Predictions of a model fitted to DFT for materials that may not exist (not simulated directly).

Calculations on PbScNbCl$_{6}$ in P312 with ML-r2SCAN+rVV10 yield an effective hole mass of 3 mₑ.
With ML-r2SCAN+rVV10, we obtain for FeCrTeO6 in P42nm an effective hole mass of 5 mₑ.
Calculations on Sr$_{12}$Br$_{5}$F$_{19}$ in P-62m with ML-DFT-r2SCAN yield an effective hole mass of 5 mₑ.
With ML-r2SCAN+rVV10, we obtain for Rb2LiScBr6 in P21/c an effective hole mass of 3 mₑ.
Calculations on MnTi(AsO$_{4}$)$_{2}$ in I-4m2 with ML-r2SCAN+U yield an effective hole mass of 7 mₑ.
Calculations on Mg$_{3}$Zn$_{3}$Sb$_{2}$As$_{2}$ in P1 (carriers: holes) with ML-HSE06 with spin-orbit coupling where it matters, averaged at 300 K, over all directions yield a direction-averaged hole mass from HSE06 of 0.31 mₑ.
With ML-r2SCAN+U, we obtain for CuNi$_{2}$(PO$_{4}$)$_{2}$ in P2$_{1}$/c an effective hole mass of 8 mₑ.
Calculations on LaI3 in Cmcm with ML-r2SCAN+rVV10 yield an effective hole mass of 0.9 mₑ.